Estimated by a model fitted to DFT

ML-r²SCAN+rVV10 gives Pm-3n W(100) on an I4/mmm Ca4As2O(001) substrate (remark: this method failed a lab check: work of separation) a work of separation of 1.85 J/m².
ML-r²SCAN+rVV10 predicts that Pmn21 TaIrTe4(001) on Im-3m Li(110) has a work of separation of 1.21 J/m².
ML-r²SCAN+rVV10 gives P41212 SiO2(100) on a F-43m GaSb(110) substrate a work of separation of 1.58 J/m².
ML-r²SCAN+rVV10 gives I41/a CaZnF4(001) on Pnma Sr3GeO(010) a work of separation of 1.45 J/m².
ML-r²SCAN+rVV10 predicts that Fd-3m Si(100) on a P21/m PbTi3O7(001) substrate has a work of separation of 1.76 J/m².
ML-r²SCAN+rVV10 predicts that I4/mmm In(101) on Pm-3m TmMg(100) has a work of separation of 2.33 J/m².
ML-r²SCAN+rVV10 gives P-4m2 InGaSb2(100) [zincblende (110)] on a P2/c InNbO4(110) substrate a work of separation of 0.8 J/m².
ML-r²SCAN+rVV10 gives Pm-3m TaIr3(111) on Pm-3m PrMg(110) a work of separation of 3.49 J/m².